| formula | symmetry | case | theory | remark | result |
|---|---|---|---|---|---|
| MgSe (magnesium selenide) | P6$_3$mc, hexagonal | - | ML-r2SCAN + SOC | - | r2SCAN gap with the coupling 3.31 eV |
| Na$_4$SnGe$_2$O$_8$ | Imm2, orthorhombic | - | ML-r2SCAN meta-GGA | - | density 3.88 g/cm³ |
| O7H19BrN2 | P21 | - | ML-r2SCAN meta-GGA | - | r2SCAN gap without the coupling 5.29 eV |
| Ba$_2$PtO$_4$ | Pbca, orthorhombic | - | ML-r2SCAN meta-GGA | - | volume 16.4 Å³/atom |
| La4HfNbAg8 | Pm | - | ML-r2SCAN meta-GGA | - | mean sound speed 1.77 km/s |
| Nb$_2$AgBiO$_7$ | P1, triclinic | - | ML-r2SCAN meta-GGA | - | total infrared intensity 18749 km/mol |
| Li$_3$BSe$_3$ | P2$_1$2$_1$2$_1$, orthorhombic | substitutional iridium on the lithium site, growth conditions giving the lowest defect formation energy | ML-r2SCAN with HSE06 band edges | further charges may be stable | formation energy with Fermi level at valence band top (charge -1) 4.87 eV |
| RbYb(BH4)4 | P1 | - | ML-r2SCAN meta-GGA | - | estimated gap slope with log volume 0.17 eV |